Machine-learning estimates, not calculations

estimated HSE06 predicts that the H<sub>i</sub>-Zr<sub>Ga</sub> associate in CuAu-I ordered In<sub>0.5</sub>Ga<sub>0.5</sub>As (#115) (alloy with ordered site occupancy) has a binding energy (positive if they attract) (between neutral defects) of 0.13 eV. surrogate HSE06 predicts that the Be<sub>i</sub>-Ga<sub>B</sub> associate in c-BN has a binding energy (positive if they attract) (Ga_B(0) + Be_i(0) → Ga_B–Be_i(0)) of 0.85 eV. ML-predicted HSE06 predicts that the N<sub>i</sub>-In<sub>Si</sub> associate in sinoite (Si<sub>2</sub>N<sub>2</sub>O) has a binding energy (positive if they attract) (In_Si(0) + N_i(+1) → In_Si–N_i(+1)) of 1.5 eV. surrogate HSE06 gives the F<sub>i</sub>-Sr<sub>In</sub> associate in bixbyite In<sub>2</sub>O<sub>3</sub> a binding energy (positive if they attract) (Fermi level at the conduction band's bottom) of 0.11 eV.